Estimates from a network trained on simulations for possibly hypothetical materials (not calculations)

We ran ML-r2SCAN+rVV10 on In3SbTe3 in Cm and found that its cohesive energy per atom with spin-orbit coupling (SOC) is 2.7 eV/atom.
We ran ML-r²SCAN on Ti3La3Ge4 in Amm2 and found that its imaginary part of the dielectric constant due to interband transitions at 1 eV is 24.
We ran ML-r2SCAN shifted to the HSE06 gap on KCdBeSi2O6F in P212121 and found that its birefringence (λ = 589 nm) is 0.013.
We ran ML-HSE06+D3 on Mg7Ga8SnTe12S8 in P-1 and found that its predicted fundamental gap including spin–orbit effects is 1.7 eV.
We ran ML-r²SCAN on Y10Si3Sb3 in P-62m and found that its cohesive energy per atom with spin-orbit coupling (SOC) is 4.8 eV/atom.
We ran ML-r2SCAN+U and HSE06 on Fe2VWO6 in C2/m and found that its intensity of the strongest IR band is 1714 km/mol.
When ordered RhSb0.5As0.5 in Pmn21 is calculated with ML-r²SCAN, the reflectance at a wavelength of 633 nm is 51 %.
When MoVOH9 in P21/c is calculated with ML-r2SCAN+rVV10 shifted to the HSE06 gap, the constringence is 13.